| compound | symmetry | case | method | remark | result |
|---|---|---|---|---|---|
| La2SO6 | Pmn21 | - | ML-r²SCAN, quasi-harmonic to first order | - | mean linear thermal expansion coefficient at room temperature from r2SCAN 9.6 ppm/K |
| Li8N2S | I41md | interstitial Li, in the growth that favours it most | ML-r²SCAN with HSE06 band edges | further charges may be stable | defect formation energy with EF halfway between the VBM and CBM 0.55 eV |
| amorphous B55Si30Al15 oxide | - | - | ML-r2SCAN | a learned potential made the glass | zero-frequency dielectric constant 3.91 |
| Ba7SrCaGe12O15(CN2)6N8 | P1 | - | ML-PBE0 | without LO-TO splitting | ω_max(Γ) 2316 cm^-1 |
| cesium chloride(100) surface | Fm-3m | - | ML-r²SCAN+rVV10 | - | ionization potential 6.15 eV |
| hafnium zirconium titanium oxide Hf2ZrTi3O12 | P-3m1 | (0001) facet | ML-r²SCAN+U | - | surface energy per unit area 0.71 J m-2 |
| double-layer black P | - | - | ML-r²SCAN+rVV10 | this method failed a lab check | work of adhesion 0.374 J m-2 |
| crystalline MoC/a-SiO2 interface | - | - | ML-r2SCAN | a learned potential made the glass | unrelaxed work of separation 0.72 J m-2 |
| silver indium sulfide(110) surface | P-4m2 | from the bulk band edges | ML-HSE06 | - | ionization potential 6.33 eV |
| cesium manganese iridium hydride CsMnIrH6 | P212121 | iridium vacancy | ML-HSE06 | further charges may be stable | (+1/0) level relative to the valence band maximum 1.72 eV |
| GaN/a-Dy0.6La0.4O1.5 interface | - | - | ML-r²SCAN with hybrid band edges | a learned potential made the glass; this method failed a lab check; 4f levels left out | ΔEc (Dy0.6La0.4O1.5 relative to GaN) 1.50 eV |
| α-Ga2O3(0001) contacted by Ni3Sb | - | - | ML-r²SCAN with HSE06 band edges | this method failed a lab check | φBn 1.55 eV |
| lithium niobium tin sulfide Li23NbSn8S48 | Pm | - | ML-HSEsol | - | E_f -0.82 eV atom⁻¹ |
| Ba3Sb4O(001) surface | P21/c | from the bulk band edges | ML-r²SCAN+rVV10 | - | ionization potential 2.91 eV |
| BaSr2AlO4F | I4/mcm | (211) surface | ML-r2SCAN | - | ionization potential 4.29 eV |
| potassium silver vanadium fluoride KAg11V12F72 | C2/m | - | ML-r2SCAN | - | conduction-band effective mass 20.2 m_0 |